These calculated values have been blurred a little, so none is exact

| Formula | Symmetry | System | Method | Em along [0 1 0] [eV] |
|---|---|---|---|---|
| θ-alumina | C2/m, monoclinic | interstitial Pd diffusion, +2 charge state | approximate DFT-r2SCAN | 1.44 |